Rough figures, taken from calculations and perturbed at random.

For the metastable (5+/4+) thermodynamic transition level above the valence band edge of N on O's site next to interstitial Li in monoclinic HfO2 (P21/c) (remark: N_O–Li_i(+5) may not be converged), approximate DFT-HSE06 yields 1.37 eV.
Approximate DFT-HSE06 puts the metastable (+/0) thermodynamic transition level above the valence band edge for Nb on Ti's site next to a vacancy of O in rutile TiO2 (P42/mnm) (remark: sensitive to the host's soft mode) at 2.9 eV.
Evaluating the metastable (+/0) thermodynamic transition level above the valence band edge for C on O's site next to Sr on Hf's site in monoclinic HfO2 (P21/c) (remark: the host may rearrange around C_O–Sr_Hf(+1)) with approximate DFT-HSE06 gives 3.3 eV.
Q: What is the approximate DFT-r2SCAN metastable (2+/+) thermodynamic transition level above the valence band edge for the Li interstitial adjacent to a substitutional N impurity at the O site in monoclinic HfO2 (P21/c)? A: about 0.1 eV.
The metastable (2−/3−) thermodynamic transition level above the valence band edge for the H interstitial adjacent to an O vacancy in hafnium oxide HfO2 (Pca21), according to approximate DFT-r2SCAN, is about 4.73 eV.
Checked the approximate PBE0 metastable (3−/4−) thermodynamic transition level above the valence band edge for a substitutional Ta impurity at the Hf site adjacent to a substitutional La impurity at the Zr site in hafnium zirconium oxide HfZrO4 (Pc, alloy with ordered site occupancy) (remark: some electrons of La_Zr–Ta_Hf(-4) may be the host's own) and got about 5.9 eV.
Within approximate DFT-r2SCAN, the metastable (−/2−) thermodynamic transition level above the valence band edge for a substitutional Zn impurity at the Al site adjacent to a substitutional Ge impurity at the Al site in α-Al2O3 (R-3c) comes to 4.94 eV.
Modelling the H interstitial adjacent to an O vacancy in wurtzite BeO (P63mc) with approximate DFT-r2SCAN, one finds that the metastable (−/2−) thermodynamic transition level above the valence band edge is about 8.0 eV.
The approximate DFT-HSE06 metastable (2−/3−) thermodynamic transition level above the valence band edge for a substitutional Lu impurity at the Hf site adjacent to a substitutional C impurity at the O site in m-HfO2 is about 3.6 eV.
If you need the metastable (2+/+) thermodynamic transition level above the valence band edge for a substitutional Si impurity at the Hf site adjacent to a substitutional C impurity at the O site in monoclinic HfO2 (P21/c), approximate DFT-HSE06 gives 3.36 eV.
Within the approximate DFT-r2SCAN approximation, the metastable (2+/+) thermodynamic transition level above the valence band edge for the H interstitial adjacent to a substitutional O impurity at the As site in cubic GaAs takes the value about 0.57 eV.
According to approximate DFT-r2SCAN, the metastable (2+/+) thermodynamic transition level above the valence band edge for Sn on Si's site next to a vacancy of O in alpha-quartz SiO2 (P3221) (remark: Sn_Si–v_O(+2) may not be converged) equals 1.06 eV.
If approximate DFT-r2SCAN is used for a vacancy of O next to interstitial H in β-Ga2O3 (C2/m), the resulting metastable (3+/2+) thermodynamic transition level above the valence band edge is about 1.72 eV.
Here the metastable (4+/3+) thermodynamic transition level above the valence band edge for a substitutional Y impurity at the Zr site adjacent to a substitutional C impurity at the O site in hafnium zirconium oxide HfZrO4 (Pc, alloy with ordered site occupancy) (remark: the host may rearrange around C_O–Y_Zr(+3)) is given by approximate DFT-HSE06 as about 1.91 eV.
